melt-quenched amorphous SiO2-Al2O3-Sc2O3 (20 mol% Al2O3 and 17.9 mol% Sc2O3, balance SiO2) by ML-HSE06 (remark: a learned potential made the glass) => predicted gap with tail states 5.58 eV